crystal & symmetry & theory & magnetization [T] \\
\hline
LaCoInO5 & Pnma & ML-r²SCAN & 0.005 \\
ZrVCo4 & F-43m & ML-r²SCAN & 1.061 \\
Ta3Ni & Pm-3m & ML-r²SCAN & 0.060 \\
Au5V2Bi & I4/mcm & ML-r²SCAN & 0.001 \\
MgNb4Co2Sn & Immm & ML-r²SCAN & 0.045 \\
Li4Cu9O8 & C2/m & ML-r²SCAN+U+rVV10 & 0.012 \\
V2FeCo5 & Pbam & ML-r²SCAN & 0.442 \\
KNpAs2S8 & C2/m & ML-r²SCAN & 0.059 \\
ScIr6Rh4 & P-6m2 & ML-r²SCAN & 0.035 \\
TeMnB & P4/nmm & ML-r²SCAN+rVV10 & 0.000 \\
Na2Mn3Te6 & C2/m & ML-r²SCAN & 0.413 \\
NiTi2O5 & Pmn21 & ML-r²SCAN+U+rVV10 & 0.000 \\
Y7Cu16CrO32 & P-6m2 & ML-r²SCAN+U & 0.036 \\
Fe4GaCu & P-3m1 & ML-r²SCAN & 1.707 \\
Al7V12FeB4O38 & P21/c & ML-r²SCAN+U & 0.141 \\
VCo2Pd22Au15 & Pc & ML-r²SCAN & 0.111 \\